Properties predicted by machine learning for known or invented materials.

trigonal Sr₅Ca₃Ga₃Rh₂ [P312, No. 149] / ML-DFT (r2SCAN) / E_form: -0.3 eV per atom
LaGa [C2/m], (30-1) surface / ML-r2SCAN+rVV10 / work function: 3.1 eV
melt-quenched amorphous Si₀.₈₁Te₀.₁₉O₁.₄₅N₀.₃₆ / ML-r2SCAN with HSE06's shift (remark: a learned potential made the glass; this method failed a lab check) / predicted Tauc gap: 3.9 eV
LaScRuGa [F-43m] / ML-DFT (r2SCAN) / predicted bandgap: 0.0 eV
Al(110)/AgAlSe₂(101) contact / ML-r2SCAN+rVV10 with HSE06 band edges (remark: this method failed a lab check) / Ec − EF at the interface: 0.8 eV
monoclinic RbRuTlF₆ [Pm, No. 6], at 300 K / ML-DFT (r2SCAN) / lattice thermal conductivity without isotope scattering: 0.5 W/mK
Y4GaSnO [Cmcm], (021) surface / ML-RPBE / RPBE-calculated hydrogen adsorption energy ΔE_H*: -0.9 eV
IrPd2Pt9 [P63/mmc] / ML-DFT (r2SCAN) / K0: 257 GPa
In₀.₁₈₇₅Ga₀.₈₁₂₅As₀.₅₆₂₅P₀.₄₃₇₅/Al₀.₆₈₇₅In₀.₃₁₂₅As heterojunction grown on Al₀.₅₆₂₅Ga₀.₄₃₇₅As(001) / ML-HSE06 with spin–orbit coupling (remark: this method failed a lab check) / electron barrier from In₀.₁₈₇₅Ga₀.₈₁₂₅As₀.₅₆₂₅P₀.₄₃₇₅ into In₀.₃₁₂₅Al₀.₆₈₇₅As: 0.2 eV
largely disordered Zn₃Ca/Al₂O₃ stack / ML-DFT (r2SCAN) (remark: a learned potential made the glass; this method failed a lab check) / effective work function: 3.4 eV
(101)-oriented tetragonal Mg₇Cu₂Sb surface [P4/mmm, No. 123] / ML-r2SCAN+rVV10 / work function: 3.7 eV
CeCr2B6 [Fmmm] / ML-DFT (r2SCAN) / E_form: -0.5 eV per atom